formula	symmetry	case	theory	remark	trap level E_t − E_v (+/0) [eV]
Hf3Lu4O12	P-1	Cr substitutional on Hf (Cr(Hf))	ML-DD-RSH-CAM	further charges may be stable	1.54
Bi2AsS2	C2/m	interstitial H	ML-DD-RSH-CAM	further charges may be stable	0.58
Dy6MoWO15	P63/mmc	F on O's site	ML-HSE	further charges may be stable; 4f levels left out	2.87
BiYO3	Pnma	F substitutional on O (F(O))	ML-r2SCAN with HSE06 band edges	further charges may be stable	2.79
Ca2MgO3	P-3m1	C on O's site	ML-r2SCAN with HSE06 band edges	further charges may be stable	2.28
BeS	P63mc	S-on-Be antisite (S(Be))	ML-DD-RSH-CAM	further charges may be stable	1.42
AlN	P63mc	S on N's site	ML-PBE0	further charges may be stable	5.69
CsK2As	Fm-3m	As vacancy	ML-r2SCAN+rVV10 with HSE06 band edges	further charges may be stable	1.60
Mg4Sc3Hg2SbTe12	C2221	I on Te's site	ML-DD-RSH-CAM	further charges may be stable	1.36
BaGaF5	P212121	Cr on Ga's site	ML-HSE	further charges may be stable	2.55
AlBeLa3S7	P63	Pr substitutional on La (Pr(La))	ML-r2SCAN with HSE06 band edges	further charges may be stable; 4f levels left out	0.12
Ag2BaO2	I41/amd	Al substitutional on O (Al(O))	ML-r2SCAN with HSE06 band edges	further charges may be stable	1.79